Neural-network predictions for materials that may not exist (not first-principles results):

Within ML-r2SCAN meta-GGA, Y11Ir4In9 in Cmmm is found to have a ρλ product along the best axis of 14.0 ×10⁻¹⁶ Ω m².

Pd3Sn2Bi2 in C2/m was studied in ML-r²SCAN+rVV10, where its ρλ product along the best axis equals 13.1 ×10⁻¹⁶ Ω m².

Within ML-r2SCAN meta-GGA, PdPt5Zn4 in P4/mmm is found to have a ρλ product along the best axis of 8.8 ×10⁻¹⁶ Ω m².

UCuAu5 in P4/mmm was studied in ML-r2SCAN meta-GGA, where its ρλ product along the best axis equals 17.4 ×10⁻¹⁶ Ω m².

Within ML-r2SCAN meta-GGA, Sc4RhPd2 in R-3m is found to have a ρλ product along the best axis of 17.2 ×10⁻¹⁶ Ω m².

Within ML-r2SCAN meta-GGA, La2Mg16In in R3m is found to have a ρλ product along the best axis of 27.5 ×10⁻¹⁶ Ω m².

Within ML-r2SCAN meta-GGA, La4VPd2Ru2W2 in C2/m is found to have a ρλ product along the best axis of 15.2 ×10⁻¹⁶ Ω m².

Within ML-r2SCAN meta-GGA, La6Ni2Co in P21/c is found to have a ρλ product along the best axis of 25.0 ×10⁻¹⁶ Ω m².

Within ML-r2SCAN meta-GGA, Mn2FeGeN in P4/mmm is found to have a ρλ product along the best axis of 14.7 ×10⁻¹⁶ Ω m².

Within ML-r2SCAN meta-GGA, YCo2GeAs in I4mm is found to have a ρλ product along the best axis of 12.2 ×10⁻¹⁶ Ω m².

In2RhGa in Cmmm was studied in ML-r2SCAN meta-GGA, where its ρλ product along the best axis equals 13.0 ×10⁻¹⁶ Ω m².

La2Cu2Sn3 in Cmcm was studied in ML-r2SCAN meta-GGA, where its ρλ product along the best axis equals 33.5 ×10⁻¹⁶ Ω m².